## film of LiH(100) on SnO2(110)
ML-r²SCAN+rVV10 with HSE06 band edges results
valence offset (film less substrate): 2.20 eV